Estimates, from a fitted model

One useful number: Li6Mo10O33 has an ML-estimated direct gap of 3.77 eV.